compound & symmetry & functional & spin-splitting parameter α of the conduction band [eV Å] \\
\hline
tetragonal BiMnS₂F & P4/nmm, tetragonal & ML-r²SCAN + SOC & 0.0000 \\
monoclinic C₆H₈Cl₂N₂Pd & P2/c, monoclinic & ML-r²SCAN + SOC & 0.0000 \\